ML-r²SCAN gives rhombohedral ZnIn2ZrO6 (R3, #146) an ε(0) of 18.1.
ML-r²SCAN+rVV10 predicts that amorphous Zr82Lu10Al8 oxide (remark: a learned potential made the glass) has a mass density of 5.75 g cm⁻³.
ML-r²SCAN+rVV10 with HSE06 band edges gives a tetragonal NdOBr (001)/tetragonal BaTiO3 (110) junction (remark: 4f levels left out) a valence band lineup (NdOBr measured from BaTiO3) of -0.60 eV.
ML-r²SCAN gives orthorhombic LaCu3O6 (Imma, #74) a CBM effective mass of 2.24 m_e.
ML-HSE06+SOC gives the interface of Ge0.375Si0.625 with Ge0.8125Si0.1875, strained to Ge (001) (remark: this method failed a lab check) a valence band lineup (Si0.625Ge0.375 measured from Si0.1875Ge0.8125) of -0.23 eV.
ML-r²SCAN predicts that cubic LiMnSe2 (Fd-3m, #227) has a formation energy of -1.02 eV per atom.
ML-r²SCAN on a learned potential's paths predicts that Ga interstitial migration in orthorhombic MnGa3CuSn4Rh6 (Amm2, #38) (path: the easiest) has an Em of 0.64 eV.
ML-r²SCAN+rVV10 predicts that tetragonal ZrH2 (101) on a C15 PrMg2 (111) substrate (remark: this method failed a lab check) has a work of separation of 1.78 J/m².
ML-r²SCAN gives the Al(Mn) alloy at 750 K a ΔG_seg (bulk → GB) of -0.09 eV.
ML-r²SCAN gives amorphous Ta40Si31La29 oxide (remark: a learned potential made the glass) an energy of formation per atom of -3.19 eV per atom.
ML-r²SCAN predicts that TiIr on AlSb(001) has an interfacial energy σ of 0.64 J/m².
ML-r²SCAN+rVV10 with HSE06 band edges gives antisite Li on the Cs sublattice in cubic CsLi2Sb (Fm-3m, #225) (in the growth that favours it most) (remark: further charges may be stable) a formation energy (EF = Eg/2) of 0.68 eV.